formula  method  remark  work of separation [J/m²]
BL Ta3SeI7  ML-r2SCAN+rVV10  this method failed a lab check  0.26
BL VSiTe3  ML-r2SCAN+rVV10  this method failed a lab check  0.29
bilayer ThTe3  ML-r2SCAN+rVV10  this method failed a lab check  0.29
BL Sb2S2Se  ML-r2SCAN+rVV10  this method failed a lab check  0.30
bilayer Ta3IrSe8  ML-r2SCAN+rVV10  this method failed a lab check  0.34
bilayer WSSe  ML-r2SCAN+rVV10  this method failed a lab check  0.35
BL LuTe2I2  ML-r2SCAN+rVV10  this method failed a lab check  0.24
bilayer Ag2WSe4  ML-r2SCAN+rVV10  this method failed a lab check  0.27
bilayer CdCl2  ML-r2SCAN+rVV10  this method failed a lab check  0.18
BL InTeBr  ML-r2SCAN+rVV10  this method failed a lab check  0.20
BL PtI4  ML-r2SCAN+rVV10  this method failed a lab check  0.27
BL ClS2  ML-r2SCAN+rVV10  this method failed a lab check  0.22
bilayer GeAs2  ML-r2SCAN+rVV10  this method failed a lab check  0.32
bilayer FeO(OH)  ML-r2SCAN+rVV10  this method failed a lab check  0.91
bilayer FeCoTe4  ML-r2SCAN+rVV10  this method failed a lab check  0.57
BL Sb2SeS2  ML-r2SCAN+rVV10  this method failed a lab check  0.29
bilayer Sb2Se3  ML-r2SCAN+rVV10  this method failed a lab check  0.30
BL AgNH3Br  ML-r2SCAN+rVV10  this method failed a lab check  0.33
BL GeBr2  ML-r2SCAN+rVV10  this method failed a lab check  0.21
BL InTeI  ML-r2SCAN+rVV10  this method failed a lab check  0.20
BL CdSeO3(H2O)  ML-r2SCAN+rVV10  this method failed a lab check  0.26
BL CuTe  ML-r2SCAN+rVV10  this method failed a lab check  0.34
bilayer TiTe5  ML-r2SCAN+rVV10  this method failed a lab check  0.29
bilayer Ga2Te3  ML-r2SCAN+rVV10  this method failed a lab check  0.26
BL RhTe  ML-r2SCAN+rVV10  this method failed a lab check  0.69
BL La2I5  ML-r2SCAN+rVV10  this method failed a lab check  0.22
bilayer NbOsS4  ML-r2SCAN+rVV10  this method failed a lab check  0.37
BL HgI2O6  ML-r2SCAN+rVV10  this method failed a lab check  0.78
BL GeSb2Se4  ML-r2SCAN+rVV10  this method failed a lab check  0.32
BL ZrOI2  ML-r2SCAN+rVV10  this method failed a lab check  0.23
BL Ti2STe4  ML-r2SCAN+rVV10  this method failed a lab check  0.35
BL BiPdTe4  ML-r2SCAN+rVV10  this method failed a lab check  0.51